Approximate values from a learned model for materials that may not exist.

Calculations on ErPt3 on a Ga2AsSb(110) substrate with ML-r²SCAN yield an interface energy of 0.3 J/m².
Calculations on YSn3 on a SiGe(110) substrate with ML-r²SCAN yield an interface energy of 0.4 J/m².
With ML-r²SCAN, we obtain for VGe2 on an AlGaN2(10-10) substrate an interface energy of 1.8 J/m².
With ML-r²SCAN, we obtain for Ni3Sn4 on a ZnS(110) substrate an interface energy of 1.0 J/m².